Approximate values: calculated results with some random noise added.

The transition level ε(-1/-3) measured from the VBM for P substituting for Si next to a vacant O site (P_Si–Va_O) in α-quartz silica (remark: P_Si–v_O(-3) is lower with its parts further apart; P_Si–v_O(-3) may not be converged; at or just beyond a band edge in HSE06), according to approximate PBE0, is 8.0 eV.
Note that the approximate hybrid DFT (HSE06) complex binding energy for n-type limit, E_F = E_c (energy cost of separating the pair) for Si substituting for In next to Ti substituting for In (Si_In–Ti_In) in bixbyite indium(III) oxide is about 0.37 eV.
For Te at a substitutional site next to an interstitial C atom (Te_Si–C_i) in silicon (remark: the host may rearrange around Te_Si–C_i(+1)), the complex binding energy for (Te_Si-C_i)^+1 from Te_Si^+1 + C_i^0 (energy cost of separating the pair) at the approximate hybrid DFT (HSE06) level of theory is about 1.48 eV.
For the migration barrier within the (0 0 1) plane of vacancy-mediated In diffusion on the Y sublattice in rhombohedral yttrium oxyfluoride (3- charge state), approximate DFT (r2SCAN) yields about 2.7 eV.
Turning to substitutional S on Si site 2 (5 Ti and 3 Si neighbors) in the film of the amorphous Ti0.50Si0.50/Si contact (sample 1), the approximate r2SCAN (Ansatz, on VASP's structure) electron SBH shift amounts to about -0.04 eV.
For the interface segregation energy with respect to a bulk-like site in Si0.75Ge0.25 of interstitial lithium at the interface of Si0.75Ge0.25 grown on (001)-oriented silicon (0.84×10¹⁴ per cm²) (remark: the alloy is an ordered stand-in), approximate DFT (r2SCAN) yields 0.0 eV.
Our approximate HSE06 with spin–orbit coupling estimate of the conduction band lineup (In0.875Ga0.125Sb measured from InSb) for the junction between InSb and In0.875Ga0.125Sb (substrate: InAs0.0625Sb0.9375(001)) (remark: a layer has next to no gap) is -0.08 eV.
Approximate DFT (r2SCAN) upper limit of the migration energy for three-dimensional diffusion for Na diffusing interstitially in zircon-type hafnium silicate (1+ charge state): 1.98 eV.
This section concerns In diffusing interstitially in zinc-blende ZnS (1+ charge state), whose 3D migration barrier in approximate hybrid DFT (HSE06) is about 0.4 eV.
For the relative energy of the most stable configuration found at 3.87 Å separation (q = -4, closest pair set to zero) for N substituting for O next to a vacant Sc site (N_O–Va_Sc) in cubic scandia (Ia-3), the approximate DFT (r2SCAN) value is about -0.6 eV.
